None of the values below was calculated or measured; each is a machine-learned estimate of what the named method would yield. Some random noise has been added.

ML-estimated r²SCAN+rVV10 predicts the relaxed work of adhesion for an interface holding H impurities at 1.4e15 cm⁻² between silver(001) and rutile-type tin dioxide (110) (remark: this method failed a lab check: a work of adhesion's change between two substrates) to be about 0.4 J/m2.
This section concerns Zn at a site normally held by Si located at the SiGe(100)/nickel monosilicide boundary (remark: an idealized interface), whose segregation energy in ML-estimated r2SCAN is -0.54 eV.
For Li at an interstitial site added to a cluster of two Sb substituted next to a vacancy in diamond cubic Si (Fd-3m), the sequential binding energy (energy with which the preformed neutral cluster holds one further neutral interstitial) expected from ML-estimated HSE06 is 1.6 eV.
As for Mo at an interstitial site at an interface site in the palladium/SiGe(110) stack (remark: an idealized interface), the interfacial dopant segregation energy with ML-estimated r2SCAN comes out at about -2.4 eV.
If you need the interfacial work of separation (both surfaces relaxed, impurity retained by the one that binds it more strongly) for the ruthenium aluminide (110)-on-ruthenium diboride-type ruthenium diboride (210) interface carrying an amount of P equivalent to 0.83 ML (remark: not checked against measurements), ML-estimated r2SCAN gives 1.6 J/m2.
In the case of the gold(111)/rock salt-type titanium nitride (001) junction incorporating O at 0.92 monolayer coverage (remark: this method has passed no lab check, and failed one on pairs that react), the work of separation after relaxation from ML-estimated r²SCAN+rVV10 is 0.5 J/m2.
At the ML-estimated r2SCAN level, the relaxed separation energy per unit area for a film of tungsten(110) on V-terminated A15-type trivanadium silicide (001) with an amount of O equivalent to 1/2 ML at the interface (remark: not checked against measurements) is 2.4 J/m2.
For the binding energy (positive if they attract) (between neutral defects) of a pair made of a substitutional iron dopant and a substitutional nitrogen dopant (Fe(Ge)–N(Ge)) in diamond-cubic Ge (Fd-3m), ML-estimated HSE06 yields 1.67 eV.
The ML-estimated r2SCAN prediction for the interfacial work of separation of a layer of tantalum(110) on a substrate of molybdenum disilicide-type molybdenum disilicide (001) with F impurities at 9.8e14 cm⁻² sandwiched between them (remark: not checked against measurements) is 0.08 J/m2.
With ML-estimated r2SCAN, the segregation energy (final minus initial energy as the dopant leaves the semiconductor interior for the best interface site) for an interstitial Ag atom sitting between the a-Sc0.9Hf0.1O1.55 film and the silicon(100) surface (remark: an idealized interface; a learned potential made the glass) is -1.14 eV.
ML-estimated HSE06 association energy (neutral defects, positive means attraction) for a substitutional magnesium impurity at the tin site paired with a substitutional scandium impurity at the tin site (Mg$_\text{Sn}$–Sc$_\text{Sn}$) in tetragonal stannous oxide: 0.0 eV.
The entry for a layer of titanium nitride (001) on a substrate of MnP-type nickel germanide (111) with C at an areal density of 11.0 nm^-2 sandwiched between them (remark: not checked against measurements) records the ML-estimated r2SCAN relaxed work of separation (cost per unit area of detaching the film, with the impurity on the more favourable face) as 0.3 J/m2.
With exchange and correlation described by ML-estimated r²SCAN+rVV10, the relaxed adhesion energy (work per area to split the interface, minimized over which surface keeps the impurity) for the nickel monoaluminide (110)-on-molybdenum disilicide-type tungsten disilicide (001) interface carrying 2.4e14 N atoms per square centimetre (remark: this method has passed no lab check, and failed one on pairs that react) is 2.7 J/m2.
The ML-estimated HSE06 prediction for the pairing energy (positive means attraction) for neutral pair from neutral constituents of As on Si's site next to Be on Si's site in zinc-blende SiGe (F-43m, an ordered alloy) is 1.6 eV.
The ML-estimated HSE06 data give the E_bind for neutral defects (isolated defects minus complex) for interstitial Ti next to interstitial vanadium in theta-Al2O3 (C2/m) as 1.7 eV.
